All results below come from a machine-learned surrogate that estimates what the named method would give; none is a calculation or measurement. Some random noise has been added.

We report the estimated HSE Eb for neutral defects (positive = bound) for a sulfur substitutional on arsenic next to a germanium substitutional on aluminum in zinc-blende AlAs (F-43m, No. 216) as about -0.3 eV.
We report the estimated HSE binding energy (positive if they attract) (between neutral defects) for a defect pair of a H interstitial defect and a Sc interstitial defect in 4H-SiC as 1.05 eV.
We report the estimated HSE Eb (neutral defects, isolated defects minus complex) for N on O's site next to interstitial Pt in alpha-SnO (P4/nmm) as 0.8 eV.
For Be on Cu's site next to interstitial Li in Cu2O (Pn-3m), the binding energy (positive if they attract) (between neutral defects) at the estimated HSE level of theory is 1.42 eV.
For the binding energy (positive if they attract) (between neutral defects) of a complex of substitutional C on the W site and substitutional Se on the S site in 2H-tungsten(IV) sulfide, estimated HSE yields about 0.15 eV.
At the estimated HSE level, the Eb for neutral pair from neutral constituents (positive if bound) for an interstitial Au atom next to a P-on-Ga substitution in monoclinic Ga₂O₃ is 1.0 eV.
Evaluating the association energy for neutral pair from neutral constituents (energy cost of separating the pair) for the (Mnᵢ + Naᵢ) complex in HfZrO₄ (Pc, monoclinic, an ordered alloy) with estimated HSE gives 1.1 eV.
Modelling a tungsten–copper defect pair (W(i)–Cu(i)) in θ-aluminium oxide (#12) with estimated HSE, one finds that the Eb (energy cost of separating the pair) for neutral defects is -0.28 eV.
